Rough figures, taken from calculations and perturbed at random

baddeleyite-type HfO₂, lithium–carbon defect pair (Liᵢ–C_O) / approximate HSE06 / binding energy (positive if they attract) (C_O(-2) + Li_i(+1) → C_O–Li_i(-1)): 1.07 eV